Machine-learning estimates, not calculations

compound	case	functional	remark	E(+6/+4) − E_VBM [eV]
m-HfO2	nearest-neighbor pair of tellurium substituting for oxygen and carbon at a hafnium site	ML-predicted HSE06	shallow levels aren't counted	0.86